MoSi2 (110)/1L-SnO junction; ML-r²SCAN+rVV10; Wad (unrelaxed) 1.30 J m-2
monolayer PdSe2 on Sc(0001); ML-r²SCAN+rVV10; Wad (unrelaxed) 6.06 J m-2
monolayer HfSe2 on Ir(100); ML-r²SCAN+rVV10; Wad (unrelaxed) 1.54 J m-2
monolayer GeSe on Ta2Se; ML-r²SCAN+rVV10; Wad (unrelaxed) 0.36 J m-2
NbS2/1L-MoTe2 junction; ML-r²SCAN+rVV10; Wad (unrelaxed) 0.37 J m-2
Cu (100)/1L-SnSe2 junction; ML-r²SCAN+rVV10; Wad (unrelaxed) 3.07 J m-2
Cu (111)/1L-InSe junction; ML-r²SCAN+rVV10; Wad (unrelaxed) 0.76 J m-2
monolayer GeSe on Cu(111); ML-r²SCAN+rVV10; Wad (unrelaxed) 1.21 J m-2
ZrSiS/1L-MoS2 junction; ML-r²SCAN+rVV10; Wad (unrelaxed) 0.30 J m-2
NbC (100)/1L-PtS2 junction; ML-r²SCAN+rVV10; Wad (unrelaxed) 1.12 J m-2
Cu (100)/1L-ZrNCl junction; ML-r²SCAN+rVV10; Wad (unrelaxed) 0.44 J m-2
Ag (110)/1L-WSSe (Se side down) junction; ML-r²SCAN+rVV10; Wad (unrelaxed) 0.67 J m-2
PtTe2/1L-TiS3 junction; ML-r²SCAN+rVV10; Wad (unrelaxed) 0.34 J m-2
Sn (100)/1L-HfS2 junction; ML-r²SCAN+rVV10; Wad (unrelaxed) 0.40 J m-2
Ru (10-10)/1L-α-In2Se3 (tetrahedral In down) junction; ML-r²SCAN+rVV10; Wad (unrelaxed) 4.29 J m-2
Ni (111)/1L-α-In2Se3 (octahedral In down) junction; ML-r²SCAN+rVV10; Wad (unrelaxed) 1.91 J m-2
monolayer SnO on HfTe2; ML-r²SCAN+rVV10; Wad (unrelaxed) 0.20 J m-2
graphite/1L-WSSe (S side down) junction; ML-r²SCAN+rVV10; Wad (unrelaxed) 0.33 J m-2
graphite/1L-BiOI junction; ML-r²SCAN+rVV10; Wad (unrelaxed) 0.26 J m-2
CoSi2 (111)/1L-HfS2 junction; ML-r²SCAN+rVV10; Wad (unrelaxed) 0.40 J m-2
TiS2/1L-BiOI junction; ML-r²SCAN+rVV10; Wad (unrelaxed) 0.23 J m-2
monolayer WSe2 on W(110); ML-r²SCAN+rVV10; Wad (unrelaxed) 1.26 J m-2
monolayer PbI2 on Ir(111); ML-r²SCAN+rVV10; Wad (unrelaxed) 0.45 J m-2
Pt (110)/1L-WSe2 junction; ML-r²SCAN+rVV10; Wad (unrelaxed) 1.38 J m-2
Sb (01-12)/1L-HfS2 junction; ML-r²SCAN+rVV10; Wad (unrelaxed) 0.34 J m-2
CoSi2 (110)/1L-α-In2Se3 (tetrahedral In down) junction; ML-r²SCAN+rVV10; Wad (unrelaxed) 0.82 J m-2
Mo (110)/1L-PdSe2 junction; ML-r²SCAN+rVV10; Wad (unrelaxed) 4.63 J m-2
Ag (110)/1L-MoSi2N4 junction; ML-r²SCAN+rVV10; Wad (unrelaxed) 0.43 J m-2
monolayer GaTe on ZrSiSe; ML-r²SCAN+rVV10; Wad (unrelaxed) 0.28 J m-2
ZrN (100)/1L-SnSe2 junction; ML-r²SCAN+rVV10; Wad (unrelaxed) 2.42 J m-2
Hf (10-10)/1L-Bi2Se3 junction; ML-r²SCAN+rVV10; Wad (unrelaxed) 5.54 J m-2
Cd (0001)/1L-ZrSe2 junction; ML-r²SCAN+rVV10; Wad (unrelaxed) 0.58 J m-2